A fitted model's guesses:

With ML-HSE06 with spin–orbit coupling, we obtain for the interface of In₀.₄₃₇₅Ga₀.₅₆₂₅As₀.₅₆₂₅P₀.₄₃₇₅ with GaAs on a (001) GaAs substrate (remark: this method failed a lab check) a conduction-band edge of GaAs above that of In₀.₄₃₇₅Ga₀.₅₆₂₅As₀.₅₆₂₅P₀.₄₃₇₅ of 0.1 eV.
Calculations on the crystalline V₃MoC₄–amorphous SiO₂ interface with ML-r2SCAN (remark: a learned potential made the glass; this method failed a lab check) yield an effective gate work function φm,eff of 4.3 eV.
Calculations on C₁₂H₁₂CdCl₂Br₂ (C2/c) with ML-HSE06 yield a predicted energy gap of 4.4 eV.
With ML-r2SCAN, we obtain for a neutral silver-site vacancy in AgGaO₂ (R3̄m) (Ag-rich) a ΔEf of 1.3 eV.
Calculations on Na₂ZrCl₄ (Pbam) with ML-r2SCAN+U (remark: without LO-TO splitting) yield a maximum zone-center phonon frequency (no LO-TO splitting) of 283 cm^-1.
Calculations on Hf₂SiAsSb₂ (P4̄m2) with ML-r2SCAN yield a bulk resistivity at room temperature of 22 uOhm cm.
With ML-r2SCAN+rVV10 with HSE06 band edges, we obtain for BaAu₂O₄ (100) on CaZrO₃ (010), fit 2 a valence-band edge of BaAu₂O₄ above that of CaZrO₃ of 0.5 eV.
With ML-r2SCAN, we obtain for HfRh2Sn2 (Pmmn) a Drude plasma frequency of 3.7 eV.
Calculations on the Ni₂B (211)/Ni₃Si (100) interface, fit 2 with ML-r2SCAN+rVV10 (remark: this method failed a lab check) yield an ideal work of separation of 5.0 J m-2.
With ML-r2SCAN, we obtain for the Ba₅Li₃TaN₆ (1 0 0) surface (P1) (from the bulk band edges) an ionization energy of 1.9 eV.
Calculations on the nickel interstitial in half-Heusler TmPtSb (in the growth that favours it most) with ML-r2SCAN with HSE06 band edges (remark: further charges may be stable) yield a formation energy for EF in the middle of the band gap of 1.8 eV.
With an ML model of a learned potential, we obtain for amorphous Si38Ta28Mg26Sc8 oxynitride with 31% N a volumetric mass density of 4.8 g cm⁻³.